{"compound": "Eu on top of 3C-SiC(100)", "method": "ML-r2SCAN with HSE06 band edges", "remark": "this method failed a lab check", "n-type Schottky barrier [eV]": 0.48}